| Formula | Symmetry | Case | Theory | Impurity solution energy relative to its pure element [eV] |
|---|---|---|---|---|
| Y | I41/amd | dilute Sn solute | ML-r2SCAN meta-GGA | -1.85 |
| C | P63/mmc | dilute Sc solute | ML-r2SCAN+rVV10 | 5.05 |